# ML estimates for materials that may not exist (not first-principles results)

Formula  Theory  Remark  Young's modulus [GPa]
amorphous In0.63Sn0.21Si0.16O1.69  ML-r2SCAN+rVV10  a learned potential made the glass  104
amorphous Hf30Zr27Al22Si21 oxide  ML-r2SCAN+rVV10  a learned potential made the glass  123
amorphous S0.51In0.31Te0.18  ML-r2SCAN+rVV10  a learned potential made the glass  33.3
amorphous La0.8Al0.12Si0.08O1.54  ML-r2SCAN+rVV10  a learned potential made the glass  81
amorphous Se0.58Ge0.37Si0.05  ML-r2SCAN+rVV10  a learned potential made the glass  22.7
amorphous Fe0.72P0.16Co0.12  ML-r2SCAN  a learned potential made the glass; the modulus is about 15% above a fully relaxed glass's  149
amorphous Ta0.38Ni0.37B0.25  ML-r2SCAN  a learned potential made the glass; the modulus is about 15% above a fully relaxed glass's  193
amorphous Ta0.89W0.11O2.56  ML-r2SCAN+rVV10  a learned potential made the glass  82
amorphous S0.42Nb0.39Ga0.19  ML-r2SCAN+rVV10  a learned potential made the glass  94
amorphous Co0.77Nb0.11Mg0.09P0.03  ML-r2SCAN  a learned potential made the glass; the modulus is about 15% above a fully relaxed glass's  139
amorphous Hf56Al32Zr12 oxide  ML-r2SCAN+rVV10  a learned potential made the glass  152
amorphous Te0.47Ge0.3Ag0.23  ML-r2SCAN+rVV10  a learned potential made the glass  34.3